a-Ta14.4W6.9La5.7Al3O69.9 by ML-r2SCAN (remark: a learned potential made the glass) => static relative permittivity ε_r 15.1
Sc2PuNa3Ba2Te18 [P-1, No. 2] by ML-r²SCAN+rVV10 => formation energy per atom -0.97 eV per atom
C6H8Cl4N4Pt [P1, No. 1] by ML-r²SCAN+rVV10 => electron effective mass m* 3.6 mₑ
AgKSe [P6_3/mmc, No. 194], As_Se by ML-r²SCAN+rVV10 with HSE06 band edges (remark: further charges may be stable) => E(1+/0) - E_VBM 0.01 eV
RbMnScSe3 [Cmcm] by ML-r²SCAN+rVV10 => modulus of rigidity 18.8 GPa
YPO4 [I41/amd], B on O's site by ML-HSE06 (remark: further charges may be stable) => E(0/1−) - E_VBM 4.19 eV
NbSc12Bi11O48 [C2, No. 5] by ML-r²SCANh => formation energy per atom -2.24 eV per atom
Pb-ended PbTiO3(100) covered by W(110) by ML-r²SCAN+rVV10 with HSE06 band edges => electron barrier height 0.67 eV